Machine-learning estimates, not calculations

With surrogate r2SCAN+rVV10, we obtain for TaS$_3$(10-1) with a Pt(100) overlayer a W$_{sep}$ of 1.46 J m⁻². With surrogate r2SCAN+rVV10, we obtain for KCuO$_2$(010) with a ThCl$_4$(101) overlayer a W$_{sep}$ of 0.19 J m⁻². With surrogate r2SCAN+rVV10, we obtain for NbSb$_2$(20-1) with a Ta$_2$C(01-11) overlayer a W$_{sep}$ of 2.42 J m⁻². With surrogate r2SCAN+rVV10, we obtain for CuZn(110) on a Re-terminated ReB$_2$(0001) substrate (remark: this method has passed no lab check, and failed one on pairs that react) a W$_{sep}$ of 3.95 J m⁻². With surrogate r2SCAN+rVV10, we obtain for TaP(103) with a Ru$_2$Si(100) overlayer a W$_{sep}$ of 4.31 J m⁻². Calculations on Fe$_3$O$_4$(110) with an Ag(110) overlayer with surrogate r2SCAN+rVV10 yield a W$_{sep}$ of 1.29 J m⁻². With surrogate r2SCAN+rVV10, we obtain for ThRh$_3$(111) with a Ti$_3$InN(111) overlayer a W$_{sep}$ of 4.49 J m⁻². Calculations on MnPd(001) with a VNi$_3$(101) overlayer with surrogate r2SCAN+rVV10 yield a W$_{sep}$ of 4.44 J m⁻². Calculations on Cu$_2$MgSiSe$_4$(010) with a trigonal La$_2$O$_3$(0001) overlayer with surrogate r2SCAN+rVV10 yield a W$_{sep}$ of 0.74 J m⁻². With surrogate r2SCAN+rVV10, we obtain for NdSF(001) with a ZrAl$_3$(001) overlayer (remark: this method failed a lab check: work of separation) a W$_{sep}$ of 1.63 J m⁻². Calculations on I4/m Ga2Te5(100) on P-62m CaAgP(10-10) with surrogate r2SCAN+rVV10 yield a W$_{sep}$ of 1.08 J m⁻². Calculations on Ru(0001) on MoSi2(001) (molybdenum disilicide structure) with surrogate r2SCAN+rVV10 (remark: this method has passed no lab check, and failed one on pairs that react) yield a W$_{sep}$ of 4.68 J m⁻². Calculations on Cu(001) on ZrO2(210) (polar orthorhombic hafnia structure) with surrogate r2SCAN+rVV10 (remark: this method failed a lab check: a work of adhesion's change between two substrates) yield a W$_{sep}$ of 1.17 J m⁻². Calculations on P-6m2 NbN(10-12) on C2/m Ni3Sn4(001) with surrogate r2SCAN+rVV10 yield a W$_{sep}$ of 3.41 J m⁻². Calculations on cubic SrZrO$_3$(100) with a Ba$_2$SnO$_4$(001) overlayer with surrogate r2SCAN+rVV10 yield a W$_{sep}$ of 2.49 J m⁻². With surrogate r2SCAN+rVV10, we obtain for SrBi$_2$O$_4$(100) with an AlB$_2$(10-12) overlayer (remark: this method failed a lab check: work of separation) a W$_{sep}$ of 0.63 J m⁻². With surrogate r2SCAN+rVV10, we obtain for ScNiSb(100) with a TbTe(100) overlayer (remark: this method failed a lab check: work of separation) a W$_{sep}$ of 1.61 J m⁻². Calculations on Fd-3m SrPd2(111) on Pnma PbBr2(001) with surrogate r2SCAN+rVV10 (remark: this method failed a lab check: work of separation) yield a W$_{sep}$ of 1.05 J m⁻². Calculations on BeS(100) with an In(101) overlayer with surrogate r2SCAN+rVV10 (remark: this method failed a lab check: work of separation) yield a W$_{sep}$ of 0.65 J m⁻². Calculations on TaRu(101) with a MnIr(112) overlayer with surrogate r2SCAN+rVV10 yield a W$_{sep}$ of 4.52 J m⁻². Calculations on MgAg(111) with an In(001) overlayer with surrogate r2SCAN+rVV10 yield a W$_{sep}$ of 1.74 J m⁻². With surrogate r2SCAN+rVV10, we obtain for Pb(111) on a LaScO$_3$(001) substrate (remark: this method failed a lab check: a work of adhesion's change between two substrates) a W$_{sep}$ of 0.59 J m⁻². Calculations on AuSn(10-11) with a Ra(110) overlayer with surrogate r2SCAN+rVV10 yield a W$_{sep}$ of 1.78 J m⁻². With surrogate r2SCAN+rVV10, we obtain for R-3m RbHoSe2(10-14) on P-421m BaTe3(100) a W$_{sep}$ of 0.4 J m⁻².